# Learned estimates of DFT results for real and hypothetical materials

1. MgSSe (Se content 81.25%)/In0.75Al0.25As0.5625Sb0.4375, (001) orientation, at the in-plane lattice constant of InAs0.8125Sb0.1875: ML-HSE06 + spin-orbit coupling (remark: this method failed a lab check) barrier height for electrons going from MgS0.1875Se0.8125 to In0.75Al0.25As0.5625Sb0.4375 -0.71 eV
2. GaAsSb (Sb content 37.5%)/InAsP (P content 56.25%), (001) orientation, at the in-plane lattice constant of In0.5Al0.5As: ML-HSE06 + spin-orbit coupling (remark: this method failed a lab check) barrier height for electrons going from GaAs0.625Sb0.375 to InAs0.4375P0.5625 -0.26 eV
3. In0.3125Ga0.6875As0.75P0.25/Zn0.4375Mg0.5625S0.4375Se0.5625, (110) orientation, at the in-plane lattice constant of GaAs: ML-HSE06 + spin-orbit coupling (remark: this method failed a lab check) barrier height for electrons going from In0.3125Ga0.6875As0.75P0.25 to Zn0.4375Mg0.5625S0.4375Se0.5625 0.39 eV
4. ZnSTe (Te content 31.25%)/InAlAs (In content 56.25%), (001) orientation, at the in-plane lattice constant of InP: ML-HSE06 + spin-orbit coupling (remark: this method failed a lab check) barrier height for electrons going from ZnS0.6875Te0.3125 to In0.5625Al0.4375As -0.18 eV
5. GaAs/InGaAs (In content 18.75%), (001) orientation, at the in-plane lattice constant of AlP: ML-HSE06 + spin-orbit coupling (remark: this method failed a lab check) barrier height for electrons going from GaAs to In0.1875Ga0.8125As -0.23 eV
6. AlPSb (Sb content 62.5%)/In0.3125Al0.6875As0.625Sb0.375, (001) orientation, at the in-plane lattice constant of InP: ML-HSE06 + spin-orbit coupling (remark: this method failed a lab check) barrier height for electrons going from AlP0.375Sb0.625 to In0.3125Al0.6875As0.625Sb0.375 0.17 eV
7. GaAs/Al0.375Ga0.625As0.5P0.5 on GaAs0.75P0.25(001): ML-HSE06 + spin-orbit coupling (remark: this method failed a lab check) barrier height for electrons going from GaAs to Al0.375Ga0.625As0.5P0.5 0.14 eV
8. InAlAs (In content 56.25%)/In0.125Ga0.875As0.3125Sb0.6875, (001) orientation, at the in-plane lattice constant of InP0.625Sb0.375: ML-HSE06 + spin-orbit coupling (remark: this method failed a lab check) barrier height for electrons going from In0.5625Al0.4375As to In0.125Ga0.875As0.3125Sb0.6875 -0.02 eV
9. SiGe (Ge content 34.375%)/SiGe (Ge content 25%), (001) orientation, at the in-plane lattice constant of Si0.75Ge0.25: ML-HSE06 + spin-orbit coupling (remark: this method failed a lab check) barrier height for electrons going from Si0.65625Ge0.34375 to Si0.75Ge0.25 -0.06 eV
10. In0.1875Ga0.8125As0.75P0.25/GaAsP (P content 81.25%), (001) orientation, at the in-plane lattice constant of GaAs: ML-HSE06 + spin-orbit coupling (remark: this method failed a lab check) barrier height for electrons going from In0.1875Ga0.8125As0.75P0.25 to GaAs0.1875P0.8125 0.16 eV
11. Al0.0625Ga0.9375As0.5P0.375Sb0.125/In0.875Al0.125As0.375P0.625 on In0.25Al0.75P(110): ML-HSE06 + spin-orbit coupling (remark: this method failed a lab check) barrier height for electrons going from Al0.0625Ga0.9375As0.5P0.375Sb0.125 to In0.875Al0.125As0.375P0.625 -0.49 eV
12. In0.3125Ga0.6875As0.6875P0.3125/CdS, (001) orientation, at the in-plane lattice constant of GaAs: ML-HSE06 + spin-orbit coupling (remark: this method failed a lab check) barrier height for electrons going from In0.3125Ga0.6875As0.6875P0.3125 to CdS -0.45 eV
13. AlGaAs (Al content 56.25%)/InGaP (In content 37.5%), (001) orientation, at the in-plane lattice constant of InAs: ML-HSE06 + spin-orbit coupling (remark: this method failed a lab check) barrier height for electrons going from Al0.5625Ga0.4375As to In0.375Ga0.625P -0.23 eV
14. GaAs/In0.125Al0.625Ga0.25As0.3125Sb0.6875, (001) orientation, at the in-plane lattice constant of InP: ML-HSE06 + spin-orbit coupling (remark: this method failed a lab check) barrier height for electrons going from GaAs to In0.125Al0.625Ga0.25As0.3125Sb0.6875 0.77 eV
15. Si0.15625Ge0.84375/Sn on Ge(110): ML-HSE06 + spin-orbit coupling (remark: this method failed a lab check) barrier height for electrons going from Si0.15625Ge0.84375 to Sn -0.17 eV
16. InAlAs (In content 6.25%)/InP, (110) orientation, at the in-plane lattice constant of Ge: ML-HSE06 + spin-orbit coupling (remark: this method failed a lab check) barrier height for electrons going from In0.0625Al0.9375As to InP -0.26 eV